Estimates, from a fitted model

For each compound: ML-estimated highest zone-centre phonon frequency [THz]; ML-estimated mean atomic volume [Å³]; ML-estimated enthalpy of formation from the elements [eV atom⁻¹]
LiAg3(SiO3)2 31 12.56 -1.92
CdC2N3 (Cmcm, no. 63) 72 13.99 0.24
Hf0.25Ti0.75Si2 13 14.61 -0.59
Ag3VS4 14 23.5 -0.42
Mn2.22Pb0.78O4 (Fd-3m, no. 227) 21 11.57 -1.82
NbCeAs3 7.9 20.9 -0.99
Ce0.46La0.54O1.9 16 14.39 -3.78
Be2(FeO3)(OH) (P21) 55 8.39 -2.22